ScNiPd2 (100) surface (space group P4/nmm) by ML-DFT-r2SCAN -> E_vac − EF 4.17 eV
amorphous Si92Al8 oxynitride with 31% N by ML-r²SCAN with HSE06's shift (remark: a learned potential made the glass; this method failed a lab check) -> estimated optical band gap Eg from the Tauc plot 5.58 eV
ordered Cd0.5Zn0.5Se (space group Cm), In_Zn center by ML-DFT-HSE06 (remark: further charges may be stable) -> (+/0) defect level above the top of the valence band 1.83 eV
MgMnRuO6 (space group P312) by ML-r²SCAN+U (remark: without LO-TO splitting) -> ω_max(Γ) 707 cm-1
Ti2VS4 (space group P-1) by ML-DFT-r2SCAN -> estimated bandgap 0.00 eV
mercury indium selenide (space group I-4) by ML-r²SCAN and r²SCAN+rVV10 -> static relative permittivity 12.9
CaCdBe2F8 (space group I-4) by ML-DFT-r2SCAN -> ion-clamped dielectric constant 2.19
Rb3Ca2H7 (space group I4/mmm) by ML-DFT-r2SCAN -> bulk modulus B0 21.2 GPa